PbZrO3/BiIn0.5Y0.5O3 on BaSnO3(001) by an ML model of a dielectric-dependent hybrid+SOC (remark: this method failed a lab check) → valence band lineup (PbZrO3 measured from BiIn0.5Y0.5O3) -0.03 eV
NpO2(IO3) (space group Pna21) by ML-DFT (r2SCAN) → compression modulus 35.3 GPa
Pm-3m LaPd3(110) on P63mc MgTe(10-10) by ML-r2SCAN+rVV10 with HSE06 band edges (remark: this method failed a lab check) → Schottky barrier to the conduction band 1.68 eV
Rh2Sn3Mg4Ca4Li (space group I-4m2), (211) slab by ML-DFT (r2SCAN) → surface energy σ 0.86 J m⁻²
InAlP (81.25% In)/AlSb interface, strained to InP (001) by ML-HSE06+SOC (remark: this method failed a lab check) → conduction band lineup (AlSb measured from In0.8125Al0.1875P) 0.34 eV
In0.1875Al0.4375Ga0.375N/AlGaN (50% Al) interface, strained to AlN (0001) by ML-HSE06+SOC (remark: this method failed a lab check) → conduction band lineup (Al0.5Ga0.5N measured from In0.1875Al0.4375Ga0.375N) 0.75 eV
ZrBa6O8 (space group Fm-3m), interstitial Ba diffusion, ion charge: 2, path: the easiest by ML-HSE06 on a learned potential's paths → diffusion barrier 1.75 eV
AuMoZr4P2 (space group P1) by ML-DFT (r2SCAN) → modulus of rigidity 69 GPa